Machine-learning estimates, not calculations

Calculations on P on Si's site next to interstitial H in α-quartz SiO2 with ML-HSE06 yield a binding energy for E_F pinned at mid-gap of -0.01 eV.
With estimated HSE06, we obtain for the C-on-La substitution adjacent to the Al_La substitutional defect in hexagonal La2O3 (P-3m1) a pair binding energy at total charge -1 of 0.62 eV.
Calculations on As on the Si site paired with a Si vacancy with charge -2 in SiC (3C) with ML-estimated r2SCAN yield a hopping barrier for long-range diffusion of 3.3 eV.
With ML-predicted HSE06, we obtain for La on the Hf sublattice directly beside substitutional P on the O site in monoclinic HfO2 a binding energy with the Fermi level at the conduction band's bottom of -0.11 eV.